Properties predicted by machine learning for materials that may not exist (not calculations):

Within ML-r2SCAN+rVV10, a dilute Ag solute in C (P63/mmc) is found to have a heat of solution from its element of 7.61 eV.